# A fitted model's guesses (not simulated directly)

* HgZnS (Hg content 37.5%)/AlGaAs (Al content 93.75%) grown on GaAs(001): ML-HSE06 with spin–orbit coupling (remark: this method failed a lab check) conduction band offset E_c(Al0.9375Ga0.0625As) − E_c(Hg0.375Zn0.625S) 0.8 eV
* HfSi on InAlAs2(001): ML-r2SCAN interface energy 0.9 J/m²